# Properties predicted by machine learning for real and hypothetical materials

When Na2CaBr2F2 (I4/mmm) is calculated with ML-r2SCAN+rVV10, the predicted minimum direct energy gap is 5.35 eV.
We ran ML-r2SCAN+U on monoclinic Ba₂CuV₂O₉ (P2₁, No. 4) and found that its predicted minimum direct energy gap is 0.78 eV.
When tetragonal Sr₈P₅I (I4̄, No. 82) is calculated with ML-HSE06, the predicted minimum direct energy gap is 2.27 eV.
We ran ML-r2SCAN on orthorhombic BaMnS₂ (Pnma, No. 62) and found that its predicted minimum direct energy gap is 2.02 eV.
We ran ML-r2SCAN+rVV10 on triclinic C₂₄H₂₀Ni₃N₁₀O₁₀ (P1̄, No. 2) and found that its predicted minimum direct energy gap is 1.95 eV.
When triclinic Mg₄NbGe₆SO₁₇ (P1, No. 1) is calculated with ML-r2SCANh, the predicted minimum direct energy gap is 1.69 eV.
We ran ML-r2SCANh on monoclinic Sr₈CaSn₇O₁₆ (Cm, No. 8) and found that its predicted minimum direct energy gap is 2.26 eV.
We ran ML-HSE06 on Cs3GaTi2O7 (C2/c) and found that its predicted minimum direct energy gap is 5.71 eV.
We ran ML-r2SCAN on Ta7ZnAs3O21F4 (P-1) and found that its predicted minimum direct energy gap is 3.27 eV.
We ran ML-r2SCAN on AcRe2O8I (C2/m) and found that its predicted minimum direct energy gap is 2.45 eV.
When monoclinic LiNi₂P₃O₁₀ (P2₁/m, No. 11) is calculated with ML-r2SCAN+U, the predicted minimum direct energy gap is 4.44 eV.
When monoclinic CaSn₂Cl₆ (C2/m, No. 12) is calculated with ML-r2SCAN+rVV10, the predicted minimum direct energy gap is 3.45 eV.
We ran ML-r2SCAN on HfTl4SiO6 (F-43m) and found that its predicted minimum direct energy gap is 1.99 eV.
When tetragonal SrBe(PO₄)F (P4̄2m, No. 111) is calculated with ML-r2SCAN, the predicted minimum direct energy gap is 6.96 eV.
When orthorhombic Gd₂(CN₂)NF (Cmmm, No. 65) is calculated with ML-HSE06, the predicted minimum direct energy gap is 3.06 eV.
We ran ML-HSE06 on trigonal K₃YV₂O₈ (P3̄m1, No. 164) and found that its predicted minimum direct energy gap is 5.04 eV.
When tetragonal CaSc₂O₄ (calcium scandate) (I4₁/amd, No. 141) is calculated with ML-HSE06, the predicted minimum direct energy gap is 5.37 eV.
When TlCu3Se2 (C2/m) is calculated with ML-HSE06, the predicted minimum direct energy gap is 0.91 eV.
When trigonal Tb₂O₂S (terbium oxysulfide) (P3̄m1, No. 164) is calculated with ML-r2SCAN (remark: 4f levels left out), the predicted minimum direct energy gap is 3.71 eV.
When MgGaAsTe (Pna21) is calculated with ML-HSE06, the predicted minimum direct energy gap is 1.97 eV.
When AgSbSSe (R3m) is calculated with ML-HSE06, the predicted minimum direct energy gap is 1.90 eV.
When tetragonal BeAl₂Po₄ (I4̄, No. 82) is calculated with ML-HSE06, the predicted minimum direct energy gap is 1.64 eV.
We ran ML-r2SCAN on monoclinic RbAu(BrO₃)₄ (C2, No. 5) and found that its predicted minimum direct energy gap is 2.50 eV.
We ran ML-HSE06 on monoclinic Al₄TiO₄Se₄ (C2/m, No. 12) and found that its predicted minimum direct energy gap is 0.69 eV.